Zr9Ge3Bi4O30 (Pnnm, orthorhombic) was studied in ML-r2SCAN, where its effective mass of electrons equals 0.98 m0.

Within an ML model of a dielectric-dependent hybrid with spin–orbit coupling, β-Al0.25In0.25Ga1.5O3/β-Al1.5In0.25Ga0.25O3 on β-AlGaO3(010) (remark: this method failed a lab check) is found to have a conduction band step from β-Al0.25In0.25Ga1.5O3 to β-Al1.5In0.25Ga0.25O3 of 1.03 eV.

Within ML-HSE06, RbBaLaBr6 (P-31c, trigonal) is found to have an estimated energy gap of 5.79 eV.

Within ML-r2SCAN, Mn5Al2Si3 (I4/mmm) (remark: without LO-TO splitting) is found to have a maximum zone-center phonon frequency (no LO-TO splitting) of 430 1/cm.

Lu2AlSbTe2O12 (P-1, triclinic) was studied in ML-r²SCAN+rVV10, where its shear elastic modulus equals 77 GPa.

The (011) facet of Zr3CoSi2 (Pnma, orthorhombic) was studied in ML-r2SCAN, where its WF equals 3.47 eV.

Within ML-r2SCAN, Ce2PrCo3Cu6P6 (C2/m, monoclinic) is found to have a formation energy of -0.77 eV per atom.

Within ML-r²SCAN+D3, amorphous GeAsSe (atomic ratio Ge:As:Se = 17:12:71) (remark: a learned potential made the glass) is found to have a ΔE_form of -0.09 eV per atom.

Within ML-r2SCAN, AlZr3Si2Se3 (Pmmn, orthorhombic) is found to have an estimated energy gap of 0.00 eV.

A dilute Mo solute in titanium (Ti) (P63/mmc, hexagonal) was studied in ML-r2SCAN, where its solution energy E_sol (elemental solute reference) equals 0.59 eV.

The (001) surface of RhVO4 (P21212) was studied in an ML model of the study of adsorption in HSE06+D4 (starting from r²SCAN's structures), where its ΔE_ads(COOH) at the HSE06-D4 level equals -1.52 eV.

Within ML-r²SCAN+rVV10, cubic carbon(100) covered by fcc cobalt(100) (remark: this method failed a lab check) is found to have a separation work of 4.62 J m-2.

W2Zn2Tc (I4/mmm) was studied in ML-PBEsol, where its shear elastic modulus equals 101 GPa.

Mn3Se4Te2 (Pm) was studied in ML-r2SCAN, where its shear elastic modulus equals 14.6 GPa.

Within ML-r²SCAN+rVV10 with HSE06 band edges, Ca3SnO(110) covered by hexagonal niobium nitride (10-10) (remark: this method failed a lab check) is found to have an electron Schottky barrier of 0.76 eV.

Within ML-r²SCAN+rVV10 with HSE06 band edges, osmium(0001) on a potassium magnesium fluoride (110) substrate is found to have an electron Schottky barrier of 3.74 eV.

Within ML-r2SCAN, Ca3Pt7Zn2 (R-3m, rhombohedral) is found to have an estimated energy gap of 0.00 eV.

ZnTe/Hg0.4375Cd0.5625Se on GaSb(001) was studied in ML-HSE06 with spin–orbit coupling (remark: this method failed a lab check), where its conduction band step from ZnTe to Hg0.4375Cd0.5625Se equals -1.58 eV.

Within ML-r²SCAN+rVV10 with HSE06 band edges, gold(001) on a sodium fluoride (110) substrate is found to have an electron Schottky barrier of 4.48 eV.

Within ML-r2SCAN, Li3DyP2 (P-3m1, trigonal) is found to have an optical dielectric constant of 10.2.

Within ML-r²SCAN+rVV10 with HSE06 band edges, 1L-GaS on a nickel ditelluride electrode (remark: this method failed a lab check) is found to have an electron Schottky barrier of 0.98 eV.

Within ML-r²SCAN+rVV10, amorphous Hf–Ti–La–O (17 at.% Hf, 9 at.% Ti, 8.7 at.% La and 65.2 at.% O) (remark: a learned potential made the glass) is found to have an elastic modulus of 118 GPa.

The (101) facet of Li2TmPd2 (I4/mmm, tetragonal) was studied in an ML model of the study of adsorption in HSE06+D4 (starting from r²SCAN's structures), where its ΔE_ads(CO) at the HSE06-D4 level equals -1.52 eV.

Within ML-r²SCAN+rVV10, Ca3SnI8 (R-3m) is found to have an effective mass of electrons of 0.64 m0.